Task: estimate the ML-HSE06 result for MoO6Sr3 [R-3, rhombohedral].
Answer: predicted band-gap energy 3.95 eV

Q: What does ML-HSE06 give for Hg3MgMn4O12 [P1, triclinic]?
A: The predicted band-gap energy is 2.41 eV.

Q: What does ML-HSE06 give for YOBr2 [R3m]?
A: The predicted band-gap energy is 2.38 eV.

Task: estimate the ML-HSE06 result for HO3PRb2 [Pnma, orthorhombic].
Answer: predicted band-gap energy 6.70 eV

Task: estimate the ML-HSE06 result for Ca2O6SrW [R-3, rhombohedral].
Answer: predicted band-gap energy 4.72 eV

Q: What does ML-HSE06 give for Bi2Br7ClCu2 [I-4m2, tetragonal]?
A: The predicted band-gap energy is 2.17 eV.

Q: What does ML-HSE06 give for As7Ba3Cd2P3Sn2 [P-1, triclinic]?
A: The predicted band-gap energy is 1.02 eV.

Task: estimate the ML-HSE06 result for AgLiO4Sc2 [P-3m1, trigonal].
Answer: predicted band-gap energy 4.11 eV

Q: What does ML-DD-r2SCANH with spin-orbit coupling give for AlFe3ReNiNO8 [Pca21]?
A: The predicted band-gap energy is 1.46 eV.

Task: estimate the ML-HSE06 result for N3ScSeTh2 [R3m, rhombohedral].
Answer: predicted band-gap energy 2.06 eV

Task: estimate the ML-HSE06+D3 result for CuMg4Te5 [I4/m, tetragonal].
Answer: predicted band-gap energy 0.00 eV

Q: What does ML-HSE06 give for Al31O48V [R3, rhombohedral]?
A: The predicted band-gap energy is 3.61 eV.

Q: What does ML-HSE06 give for AgBiKRb [Ama2, orthorhombic]?
A: The predicted band-gap energy is 1.41 eV.

Q: What does ML-HSE06 give for Lu4O9Sr3 [R3, rhombohedral]?
A: The predicted band-gap energy is 4.82 eV.

Q: What does ML-HSE06 give for BaCuO7V2 [P21/c, monoclinic]?
A: The predicted band-gap energy is 3.79 eV.

Q: What does ML-HSE06 give for Mg3MnN6Ti2 [C2/m, monoclinic]?
A: The predicted band-gap energy is 1.54 eV.

Q: What does ML-HSE06 give for Ge3In4O12 [P-1, triclinic]?
A: The predicted band-gap energy is 3.13 eV.

Task: estimate the ML-HSE06 result for As2ClS3 [Pbca, orthorhombic].
Answer: predicted band-gap energy 2.57 eV

Task: estimate the ML-HSE06 result for CrMgS4Ti [Imma, orthorhombic].
Answer: predicted band-gap energy 1.34 eV

Q: What does ML-HSE06 give for AmNO4 [P21, monoclinic]?
A: The predicted band-gap energy is 2.99 eV.

Task: estimate the ML-HSE06 result for C12H16Rb2N12O16Zn [C2/m, monoclinic].
Answer: predicted band-gap energy 6.31 eV

Q: What does an ML model of an optimally tuned hybrid with spin-orbit coupling give for Ca3MgO14V4 [P-1, triclinic]?
A: The predicted band-gap energy is 5.65 eV.

Q: What does ML-HSE06 give for Sr3ScPS3 [P4/mmm]?
A: The predicted band-gap energy is 0.83 eV.

Q: What does ML-QSGW give for germanium monosulfide (GeS) [F-43m, cubic]?
A: The predicted band-gap energy is 2.19 eV.

Task: estimate the ML-HSE06 result for Ca2Cl7FrRb2 [P-1, triclinic].
Answer: predicted band-gap energy 6.34 eV

Task: estimate the ML-HSE06 result for CaCoF5 [C2/m].
Answer: predicted band-gap energy 4.32 eV

Q: What does ML-HSE06 give for CaO6SrZr2 [Cm, monoclinic]?
A: The predicted band-gap energy is 5.31 eV.

Q: What does ML-HSE06 give for n = 2 Ruddlesden–Popper phase Al2O7Pr2Sr (remark: 4f levels left out)?
A: The predicted band-gap energy is 4.55 eV.

Q: What does ML-HSE06 give for Ag2K4PS8V [F222, orthorhombic]?
A: The predicted band-gap energy is 2.30 eV.

Q: What does ML-GW (G₀W₀@r2SCAN) give for O6ScSm3 [R-3, rhombohedral] (remark: 4f levels left out)?
A: The predicted band-gap energy is 6.40 eV.

Task: estimate the ML-HSE06 result for LiZr2AuScCuSn2 [P3m1].
Answer: predicted band-gap energy 0.30 eV

Q: What does ML-HSE06 give for CsO5RuSr2 [Immm, orthorhombic]?
A: The predicted band-gap energy is 2.60 eV.